Estimates from a network trained on simulations (not first-principles results):

* Nd₂SiCl₂ in #164: ML-r2SCAN+rVV10 mean electron mass 0.3 m_e
* C15H19CoO in P21: ML-r2SCAN+rVV10 mean electron mass 11 m_e
* Sr3Ca2O5 in P21/m: ML-r²SCAN mean electron mass 0.6 m_e
* Dy3NiAlSe7 in P63: ML-r²SCAN mean electron mass 6 m_e
* RbU₂O₄F₅ in #63: ML-r²SCAN mean electron mass 32 m_e
* ZnMn2(PO4)2 in C2/c: ML-r2SCAN+U mean electron mass 0.5 m_e
* Ba2MgUS6 in P21/c: ML-r2SCAN+rVV10 mean electron mass 16 m_e
* NaAc(CO₃)₂ in #26: ML-r²SCAN mean electron mass 0.9 m_e
* CoIn₃O₆ in #146: ML-r2SCAN+U mean electron mass 0.4 m_e
* CaMnFeO4 in P-6: ML-r²SCAN mean electron mass 2.2 m_e
* P₁₁H₁₃BrClOF in #2: ML-r2SCAN+rVV10 mean electron mass 3 m_e
* BaAg2SnTeS3 in P1: ML-r2SCAN+rVV10 mean electron mass 0.3 m_e
* Sr(AsF6)2 in Pm-3m: ML-r²SCAN mean electron mass 0.9 m_e
* Na₂CdI₂Cl₂ in #12: ML-r2SCAN+U+rVV10 mean electron mass 0.5 m_e
* Cs₄Hf₅O₁₂ in #164, carriers: electrons: ML-HSE06 with spin-orbit coupling where it matters, over all directions mean electron mass 0.8 m_e
* Hg₂TiGeO₅ in #1: ML-r²SCAN mean electron mass 0.6 m_e
* CsSc(CO3)2 in C2/c: ML-r²SCAN mean electron mass 1.4 m_e
* RbY2AgSe4 in P-1: ML-r²SCAN mean electron mass 0.7 m_e
* C₆H₁₆B₁₀ in #2: ML-r2SCAN+rVV10 mean electron mass 5 m_e
* K₂BaCdBiSb in #1: ML-r2SCAN+rVV10 mean electron mass 0.16 m_e
* Nb2VFe2O6 in P1: ML-r2SCAN+U mean electron mass 3 m_e
* AgBi₂InS₅ in #36: ML-r²SCAN mean electron mass 0.5 m_e
* C12H16O2 in P21/c: ML-r2SCAN+rVV10 mean electron mass 4 m_e
* Sr₃V₃ZnCo₈O₂₄ in #165: ML-r2SCAN+U mean electron mass 13 m_e
* BaCaMnSe₃ in #63: ML-r2SCAN+rVV10 mean electron mass 0.6 m_e
* YbAgO2 in R-3m: ML-r²SCAN mean electron mass 16 m_e
* CrPbO4 in Cmmm: ML-r2SCAN+U mean electron mass 1.1 m_e
* Cs8As2Se in Immm: ML-r2SCAN+rVV10 mean electron mass 0.3 m_e
* YNbSe₂S₂ in #2: ML-r2SCAN+rVV10 mean electron mass 1.0 m_e
* Li₂PbTeO₆ in #148: ML-r2SCAN+U mean electron mass 0.4 m_e
* KTmZrSe₄ in #62: ML-r2SCAN+rVV10 mean electron mass 0.8 m_e
* C₁₂H₂₀AgN₆O₈Fe₂ in #12: ML-r2SCAN+rVV10 mean electron mass 23 m_e